the Na0.5K0.5SbO3/PbTiO3 heterojunction, (001) orientation, at the in-plane lattice constant of SrTiO3 was studied in an ML model of a dielectric-dependent hybrid+SOC (remark: this method failed a lab check), where its conduction band step from the first layer to the second layer equals 1.8 eV.

the BaGe0.25Ti0.75O3/PbSnO3 heterojunction, (001) orientation, at the in-plane lattice constant of BaSn0.5Ge0.5O3 was studied in an ML model of a dielectric-dependent hybrid+SOC (remark: this method failed a lab check), where its conduction band step from the first layer to the second layer equals 0.2 eV.

Within an ML model of a dielectric-dependent hybrid+SOC, the NaSbO3/Y0.5La0.5ScO3 heterojunction, (001) orientation, at the in-plane lattice constant of NdScO3 (remark: this method failed a lab check) is found to have a conduction band step from the first layer to the second layer of 3.9 eV.

Within an ML model of a dielectric-dependent hybrid+SOC, the β-Al0.25In0.25Ga1.5O3/β-In0.5Al1.5O3 heterojunction, (010) orientation, at the in-plane lattice constant of β-Al1.5In0.25Ga0.25O3 (remark: this method failed a lab check) is found to have a conduction band step from the first layer to the second layer of 0.8 eV.

Within an ML model of a dielectric-dependent hybrid+SOC, the NaTaO3/SrTi0.75Sn0.25O3 heterojunction, (001) orientation, at the in-plane lattice constant of Ba0.5Pb0.5TiO3 (remark: this method failed a lab check) is found to have a conduction band step from the first layer to the second layer of -0.3 eV.

the NaNbO3/SrTi0.75Hf0.25O3 heterojunction, (001) orientation, at the in-plane lattice constant of PbSnO3 was studied in an ML model of a dielectric-dependent hybrid+SOC (remark: this method failed a lab check), where its conduction band step from the first layer to the second layer equals 0.4 eV.

the BiScO3/KSbO3 heterojunction, (001) orientation, at the in-plane lattice constant of GdScO3 was studied in an ML model of a dielectric-dependent hybrid+SOC (remark: this method failed a lab check), where its conduction band step from the first layer to the second layer equals -3.1 eV.

Within an ML model of a dielectric-dependent hybrid+SOC, the LaY0.75Al0.25O3/LaScO3 heterojunction, (001) orientation, at the in-plane lattice constant of SrTiO3 (remark: this method failed a lab check) is found to have a conduction band step from the first layer to the second layer of -0.5 eV.